None of the values below was calculated or measured; each is a machine-learned estimate of what the named method would yield. Some random noise has been added.

Turning to an interface holding 13.8 H atoms per square nanometre between Cr(110) and N-ended Ti3AlN(001) (antiperovskite structure) (remark: not checked against measurements), the ML-predicted r2SCAN relaxed adhesion energy (work per area to split the interface, minimized over which surface keeps the impurity) amounts to about 2.3 J/m².
Result for CuAu(101) in contact with CrB-type TaB(111) across an interface containing F at a dose of 7.4e14 cm^-2 (remark: not checked against measurements), ML-predicted r2SCAN level, work of separation (relaxed, with the impurity staying on whichever surface gives the lower energy): about 0.5 J/m².
This section concerns B-ended Ta2B(001) (CuAl2 structure) coated with K(110), with 1.3e15 atoms/cm² of N at the boundary (remark: not checked against measurements), whose relaxed work of separation (impurity left on the energetically preferred surface) in ML-predicted r2SCAN is about 1.3 J/m2.
For reference, the ML-predicted r2SCAN+rVV10 relaxed film-substrate work of separation for the interface between Au(111) and baddeleyite-type HfO2(-111) containing Cl at an areal density of 8.0 nm^-2 (remark: this method failed a lab check: a work of adhesion's change between two substrates) is 0.6 J/m2.
Checked the ML-predicted r2SCAN+rVV10 interfacial work of separation (both surfaces relaxed, impurity retained by the one that binds it more strongly) for the Sn(100)/rock salt-type ZrN(001) junction incorporating a sheet density of 3.8e14 B atoms per cm² (remark: this method has passed no lab check, and failed one on pairs that react) and got about 1.90 J/m².
In ML-predicted r2SCAN+rVV10, the interfacial work of separation associated with CuAu(101) in contact with FeB-type TiSi(210) across an interface containing 6.2 atoms/nm² of P (remark: this method has passed no lab check, and failed one on pairs that react) is 1.7 J/m2.
The predicted work of separation (relaxed separated slabs minus the joined interface, per unit area, with the impurity on its preferred side) for the W(110)/ζ-Fe2N-type V2C(111) stack with F at 3.4 atoms per nm² between the layers (remark: this method has passed no lab check, and failed one on pairs that react), using ML-predicted r2SCAN+rVV10, is about 2.7 J/m².
In the case of the RuAl(110)/CrB-type NbB(111) boundary decorated with 6.5 atoms/nm² of H (remark: not checked against measurements), the interfacial work of separation from ML-predicted r2SCAN is 2.94 J/m2.
We report the ML-predicted r2SCAN+rVV10 impurity-modified work of separation for Ir(111) in contact with LaPO4(001) (monazite structure) across an interface containing O at a dose of 8.7e14 cm^-2 (remark: this method failed a lab check: a work of adhesion's change between two substrates) as 0.52 J/m².
The ML-predicted r2SCAN number for the impurity-modified work of separation of an overlayer of Cu(001) on aluminium diboride-type ScB2(10-11) with Si at 6.0 atoms per nm² at the buried interface (remark: not checked against measurements) is 2.52 J/m².
In this work, the relaxed work of adhesion for Ta(110) on Al2O3(11-20) (corundum structure) with 7.0 atoms of O per square nanometre between them (remark: not checked against measurements) at the ML-predicted r2SCAN level is 2.2 J/m².
For the Bi(0001)/Mo-ended rhombohedral MoB2-type MoB2(0001) stack with 1.29 ML of Zr between the layers (remark: this method has passed no lab check, and failed one on pairs that react), ML-predicted r2SCAN+rVV10 gives the interfacial work of separation (both surfaces relaxed, impurity retained by the one that binds it more strongly) as about 2.7 J/m2.
For the relaxed work of adhesion of the Be(0001)/aluminium diboride-type YB2(10-11) boundary decorated with 6.3e14 B atoms per square centimetre (remark: this method has passed no lab check, and failed one on pairs that react), ML-predicted r2SCAN+rVV10 yields 2.24 J/m².
If you need the work of separation for Pb(111) deposited over H at a coverage of 1.11 ML on V-ended V2AlC(0001) (211 MAX structure) (remark: this method has passed no lab check, and failed one on pairs that react), ML-predicted r2SCAN+rVV10 gives 0.90 J/m².
Note on a layer of Au(111) on a substrate of TiSi2(001) (C49 structure) with P at a dose of 5.1e14 cm^-2 sandwiched between them (remark: not checked against measurements): relaxed interfacial work of separation with ML-predicted r2SCAN is 1.0 J/m².
Estimated work of separation (relaxed, with the impurity staying on whichever surface gives the lower energy) for Ca(111) on aluminium diboride-type ScB2(10-11) with 1.1e15 B atoms per square centimetre where the two meet (remark: not checked against measurements) (ML-predicted r2SCAN): 2.1 J/m2.
